Machine-learning estimates, not calculations

[ML-predicted r²SCAN+rVV10] MnF2 (100) [P42/mnm]/HfO2 (100) [Pca21]: ideal work of separation = 1.4 J/m^2
[ML-predicted r²SCAN+rVV10] Ru (0001) [P63/mmc]/CdTe (111)B [F-43m] (remark: this method failed a lab check: work of separation): ideal work of separation = 2.1 J/m^2